ML-r2SCAN shifted to the HSE06 gap predicts that Be3H12K2Zn2 (space group No. 198) has an estimated energy difference ΔE (absorption onset minus band gap) of 0.17 eV.
ML-r2SCAN+rVV10 shifted to the HSE06 gap gives CuYTe2 (space group P3m1) an estimated energy difference ΔE (absorption onset minus band gap) of 0.94 eV.
ML-r2SCAN shifted to the HSE06 gap gives N3O6RbSr (space group No. 2) an estimated energy difference ΔE (absorption onset minus band gap) of 0.10 eV.
ML-r2SCAN shifted to the HSE06 gap predicts that Lu2O12W3 (space group No. 60) has an estimated energy difference ΔE (absorption onset minus band gap) of 0.09 eV.
ML-r2SCAN shifted to the HSE06 gap gives Ag2F4Ni (space group No. 55) an estimated energy difference ΔE (absorption onset minus band gap) of 0.91 eV.
ML-r2SCAN shifted to the HSE06 gap gives CsInK2O3 (space group No. 12) an estimated energy difference ΔE (absorption onset minus band gap) of 0.13 eV.
ML-r2SCAN+rVV10 shifted to the HSE06 gap gives CsRbPtS2 (space group Imm2) an estimated energy difference ΔE (absorption onset minus band gap) of 0.70 eV.
ML-r2SCAN+rVV10 shifted to the HSE06 gap predicts that Br4K2Se (space group No. 139) has an estimated energy difference ΔE (absorption onset minus band gap) of 0.64 eV.
ML-r2SCAN+U shifted to the HSE06 gap gives CaO12P3Y4 (space group No. 2) an estimated energy difference ΔE (absorption onset minus band gap) of 0.13 eV.
ML-r2SCAN+U shifted to the HSE06 gap predicts that F4GeNi (space group No. 2) has an estimated energy difference ΔE (absorption onset minus band gap) of 0.11 eV.
ML-r2SCAN shifted to the HSE06 gap predicts that BaCrN2 (space group No. 14) has an estimated energy difference ΔE (absorption onset minus band gap) of 0.08 eV.
ML-r2SCAN shifted to the HSE06 gap gives Na2Se4ThZn (space group No. 10) an estimated energy difference ΔE (absorption onset minus band gap) of 0.53 eV.
ML-r2SCAN shifted to the HSE06 gap predicts that skutterudite As3Ir has an estimated energy difference ΔE (absorption onset minus band gap) of 0.23 eV.
ML-r2SCAN+rVV10 shifted to the HSE06 gap gives Ba7InS18SmTiZr3 (space group No. 4) (remark: 4f levels left out) an estimated energy difference ΔE (absorption onset minus band gap) of 0.15 eV.
ML-r2SCAN+rVV10 shifted to the HSE06 gap gives Ni3PtS6Tl2 (space group No. 164) an estimated energy difference ΔE (absorption onset minus band gap) of 0.34 eV.
ML-r2SCAN+rVV10 shifted to the HSE06 gap gives C8H16CuF6N4O4Sb (space group No. 13) an estimated energy difference ΔE (absorption onset minus band gap) of 0.08 eV.